Pb5Mn5O14 (P1), interstitial H by ML-HSE06 hybrid DFT (remark: further charges may be stable) => (+/0) donor level above the valence band 1.4 eV
orthorhombic Ba3GeIn2P5(221) surface (Cmcm) by ML-r2SCAN meta-GGA => surface formation energy 0.5 J/m²
tetragonal As5Ba6C5Y4 (I-42d) by ML-r²SCAN+rVV10 => modulus of elasticity in shear 25 GPa
Si3Ge(210) [P-4m2] [diamond structure (310)]/SrZn2P2(0001) [P-3m1] heterostructure by ML-r²SCAN+rVV10 with HSE06 band edges => band offset VBM(Si3Ge) − VBM(SrZn2P2) 0.3 eV
rhombohedral AlCr5S10SbTeTl(11-26) surface (R3m) by ML-r2SCAN meta-GGA => surface formation energy 0.6 J/m²
trigonal KNaP2Zn2 (P-3m1), O atom occupying a P lattice site by ML-r²SCAN with HSE06 band edges (remark: further charges may be stable) => (0/-) acceptor level above the valence band 1.3 eV
cubic OsPdSb6 (Pn-3) by ML-r2SCAN meta-GGA => predicted electronic band gap 0.0 eV
P(010) [Cmce]/Pb2OClF(001) [Cmme] heterostructure by ML-r²SCAN+rVV10 with HSE06 band edges => band offset VBM(P) − VBM(Pb2OClF) 2.4 eV
cubic La3O6Y (Ia-3), Mg atom occupying a La lattice site, at the defect's most favorable μ limit by ML-r²SCAN with HSE06 band edges (remark: further charges may be stable) => defect formation energy at mid-gap 1.6 eV
In0.125Al0.3125Ga0.5625As/GaAs, (001) orientation, at the in-plane lattice constant of GaAs by ML-HSE06+SOC (remark: this method failed a lab check) => band offset VBM(In0.125Al0.3125Ga0.5625As) − VBM(GaAs) -0.1 eV
cubic Co7Rh3Ru14 (P-43n) by ML-r2SCAN meta-GGA => bulk resistivity at room temperature 50 uOhm cm
Ba0.5Sr0.5ZrO3/AgTaO3, (001) orientation, at the in-plane lattice constant of SrTiO3 by an ML model of a dielectric-dependent hybrid+SOC (remark: this method failed a lab check) => band offset CBM(AgTaO3) − CBM(Ba0.5Sr0.5ZrO3) -1.3 eV
monoclinic CoLa8Ru2(001) surface (C2/m) by an ML model of the study of adsorption in HSE06 (starting from r²SCAN's structures) => OH adsorption energy (HSE06) -2.2 eV
tetragonal AgInS2 (I-42d), Mg atom occupying an In lattice site by ML-DD-RSH-CAM (remark: further charges may be stable) => (0/-) acceptor level above the valence band 0.2 eV
P41212 SiO2(001) on R-3m CsICl2(12-32) by ML-r²SCAN+rVV10 with HSE06 band edges => band offset VBM(SiO2) − VBM(CsICl2) -2.6 eV
1L-WSi2N4 on a Mg(0001) electrode by ML-r²SCAN+rVV10 => work per unit area to rigidly separate the interface 0.2 J/m²
orthorhombic GeSi3Y2(112) surface (Imm2) by ML-RPBE => H adsorption energy (RPBE) 0.0 eV
tetragonal MgP2Sn(110) surface (I-42d) by an ML model of the study of adsorption in HSE06+D4 (starting from r²SCAN+rVV10's structures) => O* adsorption energy ΔE_ads (hybrid DFT, HSE06+D4) 0.1 eV
amorphous Te0.52S0.27Ga0.17Sn0.04 by ML-r²SCAN+rVV10 (remark: a learned potential made the glass) => E-modulus 24 GPa
In0.9375Ga0.0625As/GaAs0.3125Sb0.6875 on GaSb(001) by ML-HSE06+SOC (remark: this method failed a lab check) => band offset CBM(GaAs0.3125Sb0.6875) − CBM(In0.9375Ga0.0625As) 0.5 eV
Ba5CaHf6Ga2Rh8 (P4mm) by ML-r²SCAN, quasi-harmonic to first order => average linear CTE at 300 K (r2SCAN) 11 ppm/K
cubic Co4NbPt (F-43m) by ML-r2SCAN meta-GGA => predicted electronic band gap 0.0 eV
monoclinic AgCuF6 (P21/c) by ML-r2SCAN meta-GGA => electron effective mass m* 1.8 m₀
trigonal CaK2O2 (P-3m1) by ML-r2SCAN meta-GGA (remark: without LO-TO splitting) => highest optical phonon frequency at Γ 387 cm^-1